Note: every value here is a machine-learned estimate of the named method's result; none was calculated or measured. Some random noise has been added.

In the case of substitutional S on the Si site at an interface site in the K/SiGe(110) stack (remark: an idealized interface), the segregation energy (dopant energy at the best interface site minus that inside the semiconductor) from estimated r2SCAN is -3.00 eV.
We report the estimated HSE06 pair binding energy for C occupying one P site immediately neighbouring the P monovacancy in zinc-blende GaP (remark: all defects neutral) as 1.6 eV.
For an interface between amorphous Hf0.7Al0.3O1.59N0.18 and SiGe(001) containing the Hf_i defect (remark: an idealized interface; a learned potential made the glass), the estimated r2SCAN segregation energy (negative when the best interface site is more stable than a site inside the semiconductor) is -5.07 eV.
With estimated HSE06, the pairing energy (isolated neutral defects minus neutral pair, positive if bound) for a pair of adjacent defects in Si (Fd-3m) comprising Ag occupying one Si site and Co on a host lattice site is about 0.49 eV.
The estimated r2SCAN functional places the segregation energy (negative when the best interface site is more stable than a site inside the semiconductor) for Li at an interstitial site at the interface of Si(111) with an overlayer of Cu (fcc) (remark: an idealized interface) at -0.1 eV.
Estimated r2SCAN | one F atom in an interstitial position at the NiSi2/Si(110) interface (remark: an idealized interface) | best-site segregation energy (interface minus semiconductor interior) | -0.91 eV
Density functional theory with estimated r2SCAN puts the work of separation for the Ag(111)/C-ended tungsten carbide-type WC(0001) boundary decorated with H at a dose of 1.2e15 cm^-2 (remark: not checked against measurements) at about 0.5 J/m².
Within estimated HSE06, the binding energy (neutral pair relative to its separate neutral parts, positive if bound) for the nearest-neighbour pair of Cr at an interstitial site and Ca on the Ge sublattice in SiGe, ordered as zinc blende (the real alloy is random) comes to about 2.2 eV.
The predicted interstitial-to-cluster binding energy for the Li interstitial trapped by a complex of one vacancy and one C on adjoining lattice sites in Si (remark: all defects neutral), using estimated HSE06, is about 2.7 eV.
Estimated HSE06 pair stabilization energy (energy saved by combining two neutral defects into a neutral complex) for Ru at a site normally held by Si in the first coordination shell of the C_i defect in SiGe, ordered as zinc blende (the real alloy is random): about 1.54 eV.
For one Pt atom in an interstitial position with As occupying one Sb site as its nearest neighbour in zinc-blende GaSb, estimated HSE06 gives the neutral-pair binding energy (positive when the pair is more stable than its separate neutral parts) as 0.5 eV.
The estimated r2SCAN+rVV10 result for the work of adhesion (energy per area to part the interface into relaxed surfaces, leaving the impurity where the energy is lower) of the NiAl(110)/Hf-ended SrHfO3(101) (orthorhombic perovskite structure) interface with H at a dose of 1.2e15 cm^-2 (remark: this method failed a lab check: a work of adhesion's change between two substrates) is 1.0 J/m2.
System: Mg substituting for Si in the first coordination shell of an interstitial Nb atom in SiGe, ordered as zinc blende (the real alloy is random); functional: estimated HSE06; neutral-pair binding energy (positive when the pair is more stable than its separate neutral parts): 2.33 eV.
Result for Sn on a host lattice site at the interface between amorphous HfO2 and Si3Ge(001) (remark: an idealized interface; a learned potential made the glass), estimated r2SCAN level, interface segregation energy: about 0.1 eV.
The short answer is that the estimated r2SCAN segregation energy for an extra vanadium atom between lattice sites at the buried interface of TaB2 (AlB2 type)-covered SiGe(110) (remark: an idealized interface) is -2.68 eV.
Here the neutral-pair binding energy for Cr at a site normally held by Si and a vacancy left by a missing Si atom side by side in ZrSiO4 (I41/amd) is given by estimated HSE06 as 3.0 eV.
Result for an interstitial Ni atom at the interface between Y2C and Si(001) (remark: an idealized interface), estimated r2SCAN level, solute segregation energy (energy with the dopant at its preferred interface site less that with it in the semiconductor): -2.5 eV.
